1. non-crystalline Sr₀.₇₄Hf₀.₁₉Si₀.₀₇O₁.₂₆: ML-r2SCAN with HSE06's shift (remark: a learned potential made the glass; this method failed a lab check) estimated optical gap E_opt from Tauc extrapolation 4.59 eV
2. non-crystalline Si₀.₅₅Ca₀.₄₅OxNy (N/(N+O) = 0.34): ML-r2SCAN with HSE06's shift (remark: a learned potential made the glass; this method failed a lab check) estimated optical gap E_opt from Tauc extrapolation 5.05 eV
3. amorphous Ge19Te34S24Se23: ML-r2SCAN with HSE06's shift (remark: a learned potential made the glass; this method failed a lab check) estimated optical gap E_opt from Tauc extrapolation 1.09 eV
4. non-crystalline Ge₂₅Se₃₂Te₄₃: ML-r2SCAN with HSE06's shift (remark: a learned potential made the glass; this method failed a lab check) estimated optical gap E_opt from Tauc extrapolation 0.90 eV
5. non-crystalline Hf₉Se₈₂Te₉: ML-r2SCAN with HSE06's shift (remark: a learned potential made the glass; this method failed a lab check) estimated optical gap E_opt from Tauc extrapolation 1.23 eV
6. non-crystalline Zr₀.₇₇Ba₀.₂₃O₁.₇₇: ML-r2SCAN with HSE06's shift (remark: a learned potential made the glass; this method failed a lab check) estimated optical gap E_opt from Tauc extrapolation 5.23 eV
7. non-crystalline La₀.₆₄Al₀.₃₆O₁.₅: ML-r2SCAN with HSE06's shift (remark: a learned potential made the glass; this method failed a lab check) estimated optical gap E_opt from Tauc extrapolation 5.38 eV
8. non-crystalline As₂₈Ge₃₀Se₄₂: ML-r2SCAN with HSE06's shift (remark: a learned potential made the glass; this method failed a lab check) estimated optical gap E_opt from Tauc extrapolation 1.09 eV
9. non-crystalline Si₀.₄₅Al₀.₃₂Ti₀.₂₃O₁.₈₄: ML-r2SCAN with HSE06's shift (remark: a learned potential made the glass; this method failed a lab check) estimated optical gap E_opt from Tauc extrapolation 4.51 eV
10. non-crystalline Bi₀.₅₇W₀.₄₃O₂.₁₄₅: ML-r2SCAN with HSE06's shift (remark: a learned potential made the glass; this method failed a lab check) estimated optical gap E_opt from Tauc extrapolation 3.70 eV
11. non-crystalline Hf₀.₇₈Ta₀.₂₂O₂.₁₁: ML-r2SCAN with HSE06's shift (remark: a learned potential made the glass; this method failed a lab check) estimated optical gap E_opt from Tauc extrapolation 4.99 eV
12. amorphous La88B12 oxynitride with 18% N: ML-r2SCAN with HSE06's shift (remark: a learned potential made the glass; this method failed a lab check) estimated optical gap E_opt from Tauc extrapolation 3.30 eV
13. non-crystalline Nb₀.₄₈Te₀.₃₃Hf₀.₁₉O₂.₂₄: ML-r2SCAN with HSE06's shift (remark: a learned potential made the glass; this method failed a lab check) estimated optical gap E_opt from Tauc extrapolation 3.89 eV
14. non-crystalline Si₀.₉₄Mg₀.₀₆OxNy (N/(N+O) = 0.62): ML-r2SCAN with HSE06's shift (remark: a learned potential made the glass; this method failed a lab check) estimated optical gap E_opt from Tauc extrapolation 4.96 eV
15. amorphous Mo54La46 oxynitride with 37% N: ML-r2SCAN with HSE06's shift (remark: a learned potential made the glass; this method failed a lab check) estimated optical gap E_opt from Tauc extrapolation 3.35 eV
16. non-crystalline Al₀.₆Hf₀.₄OxNy (N/(N+O) = 0.29): ML-r2SCAN with HSE06's shift (remark: a learned potential made the glass; this method failed a lab check) estimated optical gap E_opt from Tauc extrapolation 4.17 eV
17. non-crystalline Zr₀.₄₅Sn₀.₄Ba₀.₁₅OxNy (N/(N+O) = 0.47): ML-r2SCAN with HSE06's shift (remark: a learned potential made the glass; this method failed a lab check) estimated optical gap E_opt from Tauc extrapolation 2.65 eV
18. non-crystalline Ba₀.₃₆In₀.₃₃W₀.₃₁O₁.₇₈₅: ML-r2SCAN with HSE06's shift (remark: a learned potential made the glass; this method failed a lab check) estimated optical gap E_opt from Tauc extrapolation 4.28 eV
19. non-crystalline Si₀.₆₉La₀.₃₁OxNy (N/(N+O) = 0.47): ML-r2SCAN with HSE06's shift (remark: a learned potential made the glass; this method failed a lab check) estimated optical gap E_opt from Tauc extrapolation 4.48 eV
20. non-crystalline Pb₂₇S₃₇Sn₃₆: ML-r2SCAN with HSE06's shift (remark: a learned potential made the glass; this method failed a lab check) estimated optical gap E_opt from Tauc extrapolation 0.77 eV
21. non-crystalline Si₀.₇₃K₀.₂₁Zr₀.₀₆O₁.₆₈₅: ML-r2SCAN with HSE06's shift (remark: a learned potential made the glass; this method failed a lab check) estimated optical gap E_opt from Tauc extrapolation 5.99 eV
22. non-crystalline P₂₀Se₆₆Te₁₄: ML-r2SCAN with HSE06's shift (remark: a learned potential made the glass; this method failed a lab check) estimated optical gap E_opt from Tauc extrapolation 1.21 eV
23. non-crystalline Ta₀.₆₅La₀.₂₃Hf₀.₁₂OxNy (N/(N+O) = 0.67): ML-r2SCAN with HSE06's shift (remark: a learned potential made the glass; this method failed a lab check) estimated optical gap E_opt from Tauc extrapolation 3.03 eV
24. non-crystalline Ti₀.₈₃Sc₀.₁₇O₁.₉₁₅: ML-r2SCAN with HSE06's shift (remark: a learned potential made the glass; this method failed a lab check) estimated optical gap E_opt from Tauc extrapolation 4.08 eV